Learned estimates of DFT results for real and hypothetical materials (not calculations):

We ran ML-HSE06 on a Te antisite on the Ba site in Ba3RaMg2Te6 (No. 74) (remark: further charges may be stable) and found that its (0/1+) defect level above the top of the valence band is 0.5 eV. We ran ML-r2SCAN with HSE06 band edges on a F-on-O substitution in Mg2GeO4 (No. 122) (remark: further charges may be stable) and found that its (0/1+) defect level above the top of the valence band is 4.1 eV. We ran ML-DD-RSH-CAM on Te on N's site in Li16TeSeN4 (Pnma) (remark: further charges may be stable) and found that its (0/1+) defect level above the top of the valence band is 3.8 eV. When a Sn-on-Ga substitution in NaGaS2 (No. 33) is calculated with ML-r2SCAN with HSE06 band edges (remark: further charges may be stable), the (0/1+) defect level above the top of the valence band is 2.5 eV. When a S-on-O substitution in Au2O(SeO3)2 (No. 32) is calculated with ML-HSE06 (remark: further charges may be stable), the (0/1+) defect level above the top of the valence band is 0.6 eV. We ran ML-HSE06 on a P-on-S substitution in NbS3 (No. 2) (remark: further charges may be stable) and found that its (0/1+) defect level above the top of the valence band is 0.5 eV. When Gd vacancy in GdZn3N3 (P63/mmc) is calculated with ML-r2SCAN with HSE06 band edges (remark: further charges may be stable), the (0/1+) defect level above the top of the valence band is 0.5 eV. We ran ML-r2SCAN with HSE06 band edges on a K-on-Ba substitution in Ba(AsF6)F (No. 2) (remark: further charges may be stable) and found that its (0/1+) defect level above the top of the valence band is 0.7 eV. When interstitial Ca in Ca3LaN3 (P63/mmc) is calculated with ML-DD-RSH-CAM (remark: further charges may be stable), the (0/1+) defect level above the top of the valence band is 2.1 eV. When a Si-on-Al substitution in Al2AsP (No. 115) is calculated with ML-r2SCAN with HSE06 band edges (remark: further charges may be stable), the (0/1+) defect level above the top of the valence band is 1.9 eV. We ran ML-HSE06 on C on N's site in SrMg3SiN4 (I41/a) (remark: further charges may be stable) and found that its (0/1+) defect level above the top of the valence band is 0.8 eV. When the Te self-interstitial in Bi2Te2Se (No. 166) is calculated with ML-HSE06 (remark: further charges may be stable), the (0/1+) defect level above the top of the valence band is 0.4 eV. When Mg vacancy in Mg3TiCdSi3N8 (C2) is calculated with ML-r2SCAN with HSE06 band edges (remark: further charges may be stable), the (0/1+) defect level above the top of the valence band is 0.8 eV. We ran ML-r2SCAN+rVV10 with HSE06 band edges on an Y-on-Sr substitution in SrSe (No. 225) (remark: further charges may be stable) and found that its (0/1+) defect level above the top of the valence band is 3.0 eV. We ran ML-HSE06 on the O self-interstitial in KNaNi4O8 (No. 2) (remark: further charges may be stable) and found that its (0/1+) defect level above the top of the valence band is 0.8 eV. When the Mg self-interstitial in CaMgBe4N4 (No. 164) is calculated with ML-r2SCAN with HSE06 band edges (remark: further charges may be stable), the (0/1+) defect level above the top of the valence band is 3.7 eV. We ran ML-DD-RSH-CAM on a Mg antisite on the Ge site in Mg2NiSnGe2O9 (No. 194) (remark: further charges may be stable) and found that its (0/1+) defect level above the top of the valence band is 1.6 eV. When an As vacancy defect in TlGa26SbAs26 (No. 216) is calculated with ML-DD-RSH-CAM (remark: further charges may be stable), the (0/1+) defect level above the top of the valence band is 0.8 eV. When a Mg vacancy defect in Na2Mg3Te4 (No. 6) is calculated with ML-HSE06 (remark: further charges may be stable), the (0/1+) defect level above the top of the valence band is 0.4 eV. We ran ML-r2SCAN with HSE06 band edges on a N-on-O substitution in Ba2SrTeO6 (No. 148) (remark: further charges may be stable) and found that its (0/1+) defect level above the top of the valence band is 1.5 eV. We ran ML-r2SCAN+rVV10 with HSE06 band edges on an At-on-O substitution in C7H14N2O4 (No. 2) (remark: further charges may be stable) and found that its (0/1+) defect level above the top of the valence band is 2.9 eV. When interstitial O in V2O5 (Pbam) is calculated with ML-r2SCAN with HSE06 band edges (remark: further charges may be stable), the (0/1+) defect level above the top of the valence band is 2.0 eV. When Mo on As's site in Sr3As4 (Fdd2) is calculated with ML-DD-RSH-CAM (remark: further charges may be stable), the (0/1+) defect level above the top of the valence band is 0.7 eV. We ran ML-HSE06 on Cl on S's site in BaRh2Ge4S6 (Pbca) (remark: further charges may be stable) and found that its (0/1+) defect level above the top of the valence band is 1.8 eV.